Estimates, from a fitted model

# ML-estimated lattice parameter a [nm]; ML-estimated bulk modulus B [GPa]
Na<sub>2</sub>SiSeO<sub>6</sub> (R3) | 0.5710 71
Zn<sub>0.99</sub>Co<sub>0.01</sub>Ga<sub>2</sub>S<sub>4</sub> (I-4) | 0.5347 55
NiFe<sub>0.95</sub>Mn<sub>0.05</sub>S<sub>2</sub> (R-3m) | 0.4759 80
Ca<sub>3</sub>BO<sub>3</sub>F<sub>3</sub> (P6<sub>3</sub>/m) | 0.867 92
CaPd<sub>12</sub>Ga<sub>6</sub> (R-3m) | 0.737 146
CrCo<sub>2</sub>Ir (Fm-3m) | 0.3758 228
LiAlNiF<sub>6</sub> (P4<sub>2</sub>/mnm) | 0.4915 85
Cs<sub>4.98</sub>Eu<sub>1.02</sub>AlAs<sub>4</sub> (P6<sub>3</sub>mc) | 1.073 18.4
YbSbS<sub>4</sub> (Fm-3m) | 0.771 45.3
Li<sub>2</sub>CuBi (F-43m) | 0.650 47.6
Pr<sub>0.2</sub>La<sub>0.8</sub>N<sub>0.94</sub> (Fm-3m) | 0.695 117
LiCaH<sub>3</sub> (Pm-3m) | 0.3631 43.7
Er<sub>2</sub>FeS<sub>4</sub> (Fd-3m) | 1.099 78
Mg<sub>2.75</sub>Ti<sub>2</sub>Al<sub>18</sub>In<sub>0.25</sub> (Fd-3m) | 1.066 81
Y<sub>2</sub>RhGa<sub>4</sub>Ge<sub>2</sub> (I4/mmm) | 0.4151 94
Sm<sub>3</sub>InCuS<sub>7</sub> (P6<sub>3</sub>) | 0.983 66
Zr<sub>0.28</sub>Nb<sub>0.72</sub>GaNi<sub>2</sub> (Fm-3m) | 0.653 171
Na<sub>0.9</sub>Zr<sub>0.07</sub>Sc<sub>0.93</sub>O<sub>2</sub> (I4<sub>1</sub>/amd) | 0.3991 110
Ce<sub>33</sub>Fe<sub>13</sub>B<sub>18</sub>N<sub>34</sub> (Im-3m) | 0.6083 143
Ti<sub>4</sub>CoGaC<sub>2</sub> (P-6m2) | 0.3014 170
tetragonal YMn4Tl8 (I4/mmm) | 0.807 52
CePtCl (P-62m) | 0.6104 76
FePt<sub>0.78</sub>Co<sub>0.22</sub> (P4/mmm) | 0.2884 201
YZn2S20 (Fd-3m) | 1.437 17.1
Ag<sub>6</sub>Hg<sub>3</sub>As<sub>4</sub>S<sub>12</sub> (R3) | 0.850 32.5
NaCeCl<sub>4</sub> (P3<sub>1</sub>) | 0.780 29.6
DyHgPb (P6<sub>3</sub>/mmc) | 0.4736 63
ZrTl<sub>2</sub>Cl<sub>6</sub>O<sub>18</sub> (R-3) | 0.947 17.5
Y<sub>2</sub>SeO<sub>2</sub> (P-3m1) | 0.3806 114
Dy<sub>2</sub>BaAl<sub>2</sub>O<sub>7</sub> (I4/mmm) | 0.4123 167
Ni0.05Co2.95C (R-3c) | 0.5814 235
Al<sub>2</sub>GaAs<sub>2.76</sub>P<sub>0.24</sub> (F-43m) | 0.5636 75